A fitted model's guesses for materials that may not exist (not first-principles results).

We ran ML-HSE06 on Mg11P4Se5 (space group I-4m2) and found that its predicted Eg is 2.5 eV.
We ran ML-r²SCAN on a dilute Bi solute in face-centered cubic zinc and found that its solution enthalpy referenced to the pure solute element is 1.5 eV.